Approximate values from a learned model for real and hypothetical materials (not calculations).

With ML-HSEsol, we obtain for Sr₂GaSiP (space group P2₁/m, #11) a high-frequency relative permittivity of 11.6.

Calculations on Al₂GaSe₂S₂ (space group P1, #1) (temperature: 300) with ML-r²SCAN+rVV10 yield an average lattice thermal conductivity κL at 300 K without isotope scattering (Boltzmann transport equation, r2SCAN) of 9.2 W/(m K).

With an ML model of a dielectric-dependent hybrid with spin–orbit coupling, we obtain for the BiYO₃/Ba₀.₅Pb₀.₅Zr₀.₇₅Ti₀.₂₅O₃ heterojunction (substrate: YInO₃(001)) (remark: this method failed a lab check) a ΔEc (second layer relative to the first layer) of -0.58 eV.

Calculations on the (012) surface of CsLuGeSe₃ (space group P2₁/m, #11) with ML-r²SCAN+rVV10 yield a surface formation energy of 0.40 J/m2.

With ML-r²SCAN+rVV10 with HSE06 band edges, we obtain for the tetragonal Ta₃B₂(100)/perovskite LaRhO₃(001) contact (remark: this method failed a lab check) an n-type Schottky barrier height of 0.83 eV.

With ML-r²SCAN with HSE06 band edges, we obtain for a Mg₂Er/InGaP₂(001) Schottky junction (remark: this method failed a lab check; 4f levels left out) an n-type Schottky barrier height of 0.51 eV.

Calculations on amorphous Sn–Si–In–O (14.6 at.% Sn, 11.8 at.% Si, 8.3 at.% In and 65.3 at.% O) with ML-r²SCAN+rVV10 (remark: a learned potential made the glass) yield a modulus of elasticity in tension of 96 GPa.

With ML-r²SCAN, we obtain for NaHI2 (space group I4/mcm) a formation energy from the elements of -0.69 eV atom⁻¹.

Calculations on Pb(001)/BeAl₂O₄(100) (olivine type) with ML-r²SCAN+rVV10 with HSE06 band edges yield an n-type Schottky barrier height of 4.98 eV.

With ML-r²SCAN+rVV10, we obtain for LiCaPS4 (space group Pnma) a predicted VBM–CBM gap of 2.67 eV.

With ML-r²SCAN, we obtain for amorphous B72Al20Y8 oxynitride with 20% N (remark: a learned potential made the glass) a static dielectric constant ε0 of 6.07.

With ML-r²SCAN and r²SCAN+rVV10, we obtain for Li2BeI4 (space group I-42m) a high-frequency relative permittivity of 3.34.

Calculations on Bi₂W₃O₁₂ (space group Pca2₁, #29) with ML-r²SCAN+U yield a formation energy from the elements of -2.01 eV atom⁻¹.

With ML-r²SCAN+rVV10, we obtain for C7H19CoN12 (space group P-1) a mh of 11.0 m_0.

With ML-r²SCAN with hybrid band edges, we obtain for a-Ti₀.₈Er₀.₂O₁.₆₃N₀.₁₈/GaN (remark: a learned potential made the glass; this method failed a lab check; 4f levels left out) a conduction-band offset ΔEc (insulator relative to the semiconductor) of 0.53 eV.

With ML-r²SCAN, we obtain for the (221) surface of Ni3Co (space group Pm-3m) a surface formation energy of 2.46 J/m2.